Estimates from a network trained on simulations for possibly hypothetical materials (not calculations):

We ran ML-r2SCAN on a neutral O vacancy in Na2ThMoO6 (Pna21) (O-rich) and found that its formation energy is 4.65 eV.
When a (120)-oriented surface of orthorhombic Ga₄Ti₅ (Pnma) is calculated with ML-PBEsol, the surface energy is 2.00 J/m².
When a neutral hafnium vacancy in orthorhombic HfZrSi₂ (Pnma) (under hafnium-rich conditions) is calculated with ML-r2SCAN, the formation energy is 3.73 eV.
When monoclinic NiRe₃Fe₃Ga₃Al₃ (Cm) is calculated with ML-r2SCAN, the bulk modulus is 175 GPa.
When monoclinic AlInCu₂Te₂Se₂ (C2) is calculated with ML-r²SCAN+rVV10, the mean electron effective mass is 0.110 electron masses.
When Ir3Cd on amorphous Al2O3 is calculated with ML-r2SCAN (remark: a learned potential made the glass; this method failed a lab check), the effective work function is 4.29 eV.
When amorphous Si₀.₆₆La₀.₁₈Na₀.₁₆O₁.₁₇₄N₀.₃₃₁ is calculated with ML-r²SCAN+rVV10 (remark: a learned potential made the glass), the Young's modulus is 84 GPa.
We ran ML-RPBE on a (110)-oriented surface of tetragonal Mg₃Y₄Li (I4/mmm) and found that its adsorption energy of S by RPBE is -3.39 eV.
When monoclinic ZrThF₈ (P2₁/c) is calculated with ML-r2SCAN, the bulk modulus is 80 GPa.
We ran ML-RPBE on the (110) surface of Ti3Ge (P42/n) and found that its adsorption energy of N by RPBE is -2.02 eV.
When tetragonal Th₃Lu₂Ge₉N₁₈ (P4bm) is calculated with ML-r2SCAN, the mean electron effective mass is 1.25 electron masses.
We ran ML-r²SCANh on cubic AlI₃O₁₂ (Ia-3) and found that its predicted band gap is 3.50 eV.
When N on S's site in BeCd3Ge5TeS13 (P-1) (in the growth that favours it most) is calculated with ML-r²SCAN with HSE06 band edges (remark: further charges may be stable), the formation energy with Fermi level in mid gap is 2.36 eV.
We ran ML-r2SCAN on a (010)-oriented surface of monoclinic C₄H₈Cl₂GeO₂ (C2/c) (from the bulk band edges) and found that its ionization potential is 6.03 eV.
When orthorhombic In₃Lu₂P₅ (F222) is calculated with ML-r²SCAN+rVV10, the formation energy is -0.76 eV per atom.
We ran ML-r²SCAN+rVV10 with HSE06 band edges on the cubic HoMg(111)/rhombohedral ZnSnF₆(01-12) interface (remark: this method failed a lab check; 4f levels left out) and found that its electron barrier is 0.03 eV.